# A fitted model's guesses for known or invented materials

RhAs2S4 (space group P4/mmm) | ML-HSE06 | predicted band gap: 0.00 eV
rhombohedral Ca3Sb2Se2S4 (space group R-3m, No. 166) | ML-HSE06 | predicted band gap: 1.45 eV
rhombohedral Sn2SCl2 (space group R-3m, No. 166) | ML-GW (G0W0 from r²SCAN) | predicted band gap: 2.03 eV
SrInO2I (space group Cmcm) | ML-HSE06 | predicted band gap: 3.49 eV
orthorhombic LiAg2SbS4 (space group Pmn21, No. 31) | ML-DD-RSH-CAM with spin-orbit coupling | predicted band gap: 2.26 eV
trigonal cadmium cobalt bromide Cd2CoBr6 (space group P-31m, No. 162) | ML-HSE06 | predicted band gap: 3.66 eV
orthorhombic beryllium aluminum tin oxide BeAl2SnO6 (space group Pnma, No. 62) | ML-HSE06 | predicted band gap: 5.36 eV
Li3ZnCr14Ga3Se28 (space group F-43m) | ML-HSE06 | predicted band gap: 0.85 eV